ML estimates (not calculations).

Within ML-r2SCAN+rVV10, tin chromium oxide (SnCr2O7) [P32] is found to have an effective mass of holes of 8 m0.